Machine-learning estimates, not calculations

| Crystal | Method | Remark | Work of separation [J/m²] |
|---|---|---|---|
| orthorhombic Y$_3$Ge$_5$(010) deposited on hexagonal LaGa$_2$(0001) | ML-predicted r2SCAN+rVV10 | - | 1.96 |
| hexagonal TaSi$_2$(10$\bar{1}$1) deposited on tetragonal HfO$_2$(100) | ML-predicted r2SCAN+rVV10 | this method failed a lab check: work of separation | 1.5 |
| tetragonal Mo$_5$Ge$_3$(110) deposited on tetragonal Ta$_5$Si$_3$(110) | ML-predicted r2SCAN+rVV10 | - | 5.44 |
| L12 ScRh$_3$(110) deposited on fcc Al(100) | ML-predicted r2SCAN+rVV10 | - | 5.2 |
| Cmcm Zr3AlN(001) on Pm-3m MgAg(100) | ML-predicted r2SCAN+rVV10 | - | 2.57 |
| tetragonal Mo$_5$Ge$_3$(110) deposited on c-BN(110) | ML-predicted r2SCAN+rVV10 | this method failed a lab check: work of separation | 1.8 |
| β′-NbRu(101) deposited on rock-salt LaBi(100) | ML-predicted r2SCAN+rVV10 | - | 2.23 |
| bcc Li(100) deposited on hexagonal NbB$_2$(11$\bar{2}$0) | ML-predicted r2SCAN+rVV10 | - | 2.56 |
| trigonal Pd$_3$P$_2$S$_8$(0001) deposited on trigonal SnSe$_2$(0001) | ML-predicted r2SCAN+rVV10 | - | 0.13 |
| tetragonal PdHg(101) deposited on monoclinic BiO$_2$(100) | ML-predicted r2SCAN+rVV10 | this method failed a lab check: work of separation | 0.81 |
| B2 TiRe(111) deposited on orthorhombic Sr$_2$Sn(100) | ML-predicted r2SCAN+rVV10 | this method failed a lab check: work of separation | 1.96 |
| TiSi2-type RuAl$_2$(101) deposited on monoclinic YTaO$_4$(001) | ML-predicted r2SCAN+rVV10 | - | 1.48 |
| Pm-3m VIr3(100) on F-43m SiGe(110) | ML-predicted r2SCAN+rVV10 | this method failed a lab check: work of separation | 4.49 |
| trigonal Ta$_2$C(0001) deposited on cubic LaH$_2$(111) | ML-predicted r2SCAN+rVV10 | - | 2.37 |
| rhombohedral CdCl$_2$(0001) deposited on trigonal BaMg$_2$As$_2$(0001) | ML-predicted r2SCAN+rVV10 | - | 0.23 |
| orthorhombic Ca$_3$VN$_3$(001) deposited on tetragonal CdSiAs$_2$(110) | ML-predicted r2SCAN+rVV10 | - | 1.3 |